Surrogate-model predictions

* orthorhombic yttrium fluoride (Pnma, #62), diffusion of the Se_{F}-V_{F} complex, q=0: ML-DFT (r2SCAN) migration barrier 2.19 eV
* orthorhombic disilicon dinitride oxide (Cmc2₁, #36), Ptᵢ migration, q=+1: ML-estimated DFT (r2SCAN) migration barrier 0.67 eV
* 4H-silicon carbide (P6₃mc, #186), diffusion of the Y_{Si}-V_{Si} complex, q=-2: surrogate DFT (r2SCAN) migration barrier 3.83 eV
* silicon, diffusion of the Ba_{Si}-V_{Si} complex, q=+2: surrogate DFT (r2SCAN) migration barrier 2.6 eV
* rhombohedral lanthanum aluminate (R3̄c, #167), Nᵢ migration, q=-3: ML-predicted hybrid DFT (HSE06) migration barrier 1.76 eV
* gallium phosphide, diffusion of the As_{P}-V_{P} complex, q=+1: ML-DFT (r2SCAN) migration barrier 2.83 eV
* HfSiO4 (I41/amd), Cl migration by the vacancy mechanism, zircon-type, on O's site, paired with a vacancy of O, charge -1: surrogate hybrid DFT (HSE06) migration barrier 4.49 eV
* TiO2 (I41/amd), F migration by the interstitial mechanism, anatase, charge -1: ML-DFT (r2SCAN) migration barrier 0.58 eV
* gallium nitride, Niᵢ migration, q=+1: ML-DFT (r2SCAN) migration barrier 0.79 eV
* GaAs (F-43m), Fe migration by the interstitial mechanism, zinc-blende, charge +3: ML-estimated DFT (r2SCAN) migration barrier 0.85 eV
* ordered zincblende SiGe (F4̄3m, #216), interstitial vanadium diffusion, q=+2: estimated DFT (r2SCAN) migration barrier 1.47 eV
* bcc tantalum (Im3̄m, #229), diffusion of the P_{Ta}-V_{Ta} complex: ML-predicted DFT (r2SCAN) migration barrier 1.23 eV
* α-quartz silica (P3₂21, #154), Pᵢ migration, q=+3: ML-hybrid DFT (HSE06) migration barrier 1.13 eV
* rhodium, diffusion of the N_{Rh}-V_{Rh} complex: ML-predicted DFT (r2SCAN) migration barrier 1.28 eV
* monoclinic hafnium oxide (P2₁/c, #14), diffusion of the Se_{O}-V_{O} complex, q=0: estimated hybrid DFT (HSE06) migration barrier 3.27 eV
* cadmium telluride, Cuᵢ migration, q=0: surrogate hybrid DFT (HSE06) migration barrier 0.38 eV